Surrogate-model predictions

| formula | theory | remark | result |
|---|---|---|---|
| NiSi(011) deposited on TmTl(100) | ML-r2SCAN+rVV10 | - | work of separation (WoS) 3.44 J m⁻² |
| Ti₂Se(010) deposited on ZrTe₂(0001) | ML-r2SCAN+rVV10 | - | work of separation (WoS) 1.22 J m⁻² |
| Fd-3m NdMg2(110) on Fm-3m Cs2PbCl6(110) | ML-r2SCAN+rVV10 | this method failed a lab check: work of separation | work of separation (WoS) 2.18 J m⁻² |
| P-6m2 ZrTe(10-10) on Pa-3 RuSe2(100) | ML-r2SCAN+rVV10 | this method failed a lab check: work of separation | work of separation (WoS) 0.46 J m⁻² |
| Pnma TiSi(001) on C2/m NbTe2(20-1) | ML-r2SCAN+rVV10 | - | work of separation (WoS) 1.4 J m⁻² |
| Nb₃Pt(111) deposited on Ra(110) | ML-r2SCAN+rVV10 | - | work of separation (WoS) 1.7 J m⁻² |
| MgAg(110) deposited on InGaN₂(100) [wurtzite (11-20)] | ML-r2SCAN+rVV10 | this method failed a lab check: work of separation | work of separation (WoS) 2.09 J m⁻² |
| Cs₂PtCl₆(110) deposited on K₂PtCl₆(100) | ML-r2SCAN+rVV10 | - | work of separation (WoS) 0.15 J m⁻² |
| VIr₃(100) deposited on LiF(100) | ML-r2SCAN+rVV10 | this method failed a lab check: work of separation | work of separation (WoS) 1.11 J m⁻² |
| V₂C(010) deposited on LaPd₃(111) | ML-r2SCAN+rVV10 | - | work of separation (WoS) 3.14 J m⁻² |
| W₂C(101) deposited on RbO(001) | ML-r2SCAN+rVV10 | this method failed a lab check: work of separation | work of separation (WoS) 0.44 J m⁻² |
| Ag(001) coating on CoSi(110) | ML-r2SCAN+rVV10 | this method has passed no lab check, and failed one on pairs that react | interfacial cleavage energy 2.14 J m⁻² |
| Er(0001) deposited on Sm₂O₂Te(101) | ML-r2SCAN+rVV10 | this method failed a lab check: work of separation | work of separation (WoS) 2.06 J m⁻² |
| Fd-3m YNi2(111) on Fm-3m SrO(100) | ML-r2SCAN+rVV10 | this method failed a lab check: work of separation | work of separation (WoS) 1.25 J m⁻² |
| V(110) coating on Ti-terminated Ti₂SC(0001) | ML-r2SCAN+rVV10 | this method has passed no lab check, and failed one on pairs that react | interfacial cleavage energy 4.57 J m⁻² |
| TaN(101̄0) (P6̄m2) deposited on LaTe(100) | ML-r2SCAN+rVV10 | - | work of separation (WoS) 1.85 J m⁻² |